Surrogate-model predictions

Compound; Functional; Remark; Work of separation [J/m^2]
C2/m CuAl(11-2) on Pnma LaYO3(001); ML-estimated r2SCAN+rVV10; this method failed a lab check: work of separation; 1.8
Cu15Si4 (100) on top of Ti4O5 (001); ML-estimated r2SCAN+rVV10; -; 2
Cu3VS4 (110) on top of cubic CuI (110); ML-estimated r2SCAN+rVV10; -; 0.5
NdGa2 (10-11) on top of WP2 (111); ML-estimated r2SCAN+rVV10; -; 2.5
MoB2 (10-14) on top of LaMg3 (100); ML-estimated r2SCAN+rVV10; -; 2.6
BaSnO3 (110) on top of AgCuS (110); ML-estimated r2SCAN+rVV10; -; 0.8
CuInTe2 (110) on top of Si2CN4 (100); ML-estimated r2SCAN+rVV10; -; 0.5
Cmcm InBr(010) on P21/c TaON(11-1); ML-estimated r2SCAN+rVV10; -; 0.5
Pd3Sn (111) on top of FePd (001); ML-estimated r2SCAN+rVV10; -; 3.6
Cu (100) on top of Sr3P4 (010); ML-estimated r2SCAN+rVV10; this method failed a lab check: work of separation; 1.3
Ru (10-10) on top of Ga3PO7 (11-20); ML-estimated r2SCAN+rVV10; this method failed a lab check: work of separation; 2.4
TmIn3 (110) on top of B6As (10-11); ML-estimated r2SCAN+rVV10; this method failed a lab check: work of separation; 2.7
Cmcm NiB(010) on Fddd TiSi2(111); ML-estimated r2SCAN+rVV10; -; 2.3
Fm-3m Ir2P(110) on Fm-3m Co2MnSi(110); ML-estimated r2SCAN+rVV10; -; 4.7
F-43m HfPdSn(100) on F-43m CdTe(110); ML-estimated r2SCAN+rVV10; -; 1.2
P4/nmm PbClF(001) on Pm-3m CsHgF3(100); ML-estimated r2SCAN+rVV10; -; 0.4